ML-r2SCAN+rVV10 gives Pm-3m LaPd3(111) on Cmcm Ta3N5(023) (remark: this method failed a lab check) a work of separation of 1.89 J/m².
ML-r2SCAN+rVV10 predicts that Pnma Cd2GeAs4 (001) grown on Pmmm KAuO2 (010) (remark: this method failed a lab check) has a work of separation of 0.24 J/m².
ML-r2SCAN+rVV10 gives Fm-3m K2PdCl6 (110) grown on Pm-3m LaPb3 (111) (remark: this method failed a lab check) a work of separation of 1.32 J/m².
ML-r2SCAN+rVV10 gives P-6m2 LiPd (10-10) grown on I4/mmm K2UO4 (001) (remark: this method failed a lab check) a work of separation of 0.87 J/m².
ML-r2SCAN+rVV10 predicts that I-42m Cu2ZnGeS4 (001) grown on P213 RuSi (110) (remark: this method failed a lab check) has a work of separation of 1.34 J/m².
ML-r2SCAN+rVV10 predicts that Im-3m Ta (110) grown on P-3m1 Mg3Nb6O11 (01-12) (remark: this method failed a lab check) has a work of separation of 2.83 J/m².
ML-r2SCAN+rVV10 gives Fm-3m MgO (100) grown on Pnma YAlO3 (100) (remark: this method failed a lab check) a work of separation of 1.03 J/m².
ML-r2SCAN+rVV10 predicts that C2/m TaSb2 (10-1) grown on Fd-3m Ge (110) (remark: this method failed a lab check) has a work of separation of 1.11 J/m².
ML-r2SCAN+rVV10 gives Pnnm NiSb2 (110) grown on Fd-3m Ge (110), lattice match 3 (remark: this method failed a lab check) a work of separation of 1.58 J/m².
ML-r2SCAN+rVV10 predicts that Fd-3m YNi2 (100) grown on R-3c Al2O3 (0001) (remark: this method failed a lab check) has a work of separation of 2.52 J/m².
ML-r2SCAN+rVV10 predicts that I4/mmm HfH2 (101) grown on Pcca BiGaO3 (001) (remark: this method failed a lab check) has a work of separation of 1.67 J/m².
ML-r2SCAN+rVV10 predicts that Fm-3m Pd (110) grown on Cmce KO (110) (remark: this method failed a lab check) has a work of separation of 1.14 J/m².
ML-r2SCAN+rVV10 gives P63/mmc Pm (0001) grown on I-42m Cu2CdGeTe4 (110) (remark: this method failed a lab check) a work of separation of 2.39 J/m².
ML-r2SCAN+rVV10 gives Pnma NiGe (001) grown on Pnma SrY2O4 (001) (remark: this method failed a lab check) a work of separation of 1.25 J/m².
ML-r2SCAN+rVV10 predicts that Imm2 Cu2SnTe3 (010) grown on Pm-3m TbHg (111) (remark: this method failed a lab check) has a work of separation of 2.12 J/m².
ML-r2SCAN+rVV10 predicts that Pm-3m ZrRh3 (100) grown on P63/mmc SrAgP (10-14), lattice match 2 (remark: this method failed a lab check) has a work of separation of 2.73 J/m².